Typical ML-estimated forbidden gap of Ge₃As₂: 0.34 eV
Typical ML-estimated forbidden gap of Li2GePb0.9Fe0.1S4 (I-42m): 1.81 eV
Typical ML-estimated forbidden gap of AgSm(AsO3)2: 3.47 eV
Typical ML-estimated forbidden gap of GdAs₂LaO₈: 5.45 eV
Typical ML-estimated forbidden gap of GeS₀.₀₄Se₀.₉₆: 1.28 eV
Typical ML-estimated forbidden gap of Bi₂Te₁.₃O₁.₇: 0.36 eV
Typical ML-estimated forbidden gap of CaGa2B2O7 (R32): 5.32 eV
Typical ML-estimated forbidden gap of Ba2V2ZnSe8: 0.36 eV
Typical ML-estimated forbidden gap of LiIn₅S₈: 2.08 eV
Typical ML-estimated forbidden gap of Hf₀.₂Ti₀.₈Se₂: 0.32 eV
Typical ML-estimated forbidden gap of KAg₅Te₃: 0.83 eV
Typical ML-estimated forbidden gap of WSe1.1S0.9: 1.58 eV